Machine-learning estimates, not calculations

WSe2 (0001)/NiTiO3 (0001) interface / ML-predicted r2SCAN+rVV10 / work of separation per unit area 0.61 J/m2
Fe (110)/Y5Si3 (0001) interface / ML-predicted r2SCAN+rVV10 / work of separation per unit area 3.23 J/m2
W2C (010)/Ca2Sn (100) interface / ML-predicted r2SCAN+rVV10 (remark: this method failed a lab check: work of separation) / work of separation per unit area 2.17 J/m2
HfS2 (0001)/K2Se3 (110) interface / ML-predicted r2SCAN+rVV10 / work of separation per unit area 0.27 J/m2
CoAl (110)/CrO2 (110) interface / ML-predicted r2SCAN+rVV10 / work of separation per unit area 2.46 J/m2
Sr3As4 (110)/MgO (100) interface / ML-predicted r2SCAN+rVV10 / work of separation per unit area 0.45 J/m2
Ni2B (101)/Hf3Si2 (111) interface / ML-predicted r2SCAN+rVV10 / work of separation per unit area 4.39 J/m2
Li2AgSb (100)/trigonal La2O3 (0001) interface / ML-predicted r2SCAN+rVV10 / work of separation per unit area 0.86 J/m2
TiC (100)/InGaSb2 (001) [zincblende (100)] interface / ML-predicted r2SCAN+rVV10 (remark: this method failed a lab check: work of separation) / work of separation per unit area 1.14 J/m2
ScRh3 (110)/HfB2 (0001) interface / ML-predicted r2SCAN+rVV10 / work of separation per unit area 5.92 J/m2
ScPt (110)/Pd16S7 (110) interface / ML-predicted r2SCAN+rVV10 / work of separation per unit area 3.16 J/m2
I4/mmm MoSi2(101) on Fm-3m Pt(111) / ML-predicted r2SCAN+rVV10 / work of separation per unit area 4.56 J/m2
β-W (110)/Cs (110) interface / ML-predicted r2SCAN+rVV10 / work of separation per unit area 0.98 J/m2
interface between W (110) and C-terminated antiperovskite-type Ti3AlC (001) / ML-predicted r2SCAN+rVV10 (remark: this method has passed no lab check, and failed one on pairs that react) / interface separation energy 4.71 J/m2
I4/mmm Th2N2Te(101) on Cmc21 Ag2GeS3(110) / ML-predicted r2SCAN+rVV10 / work of separation per unit area 1.1 J/m2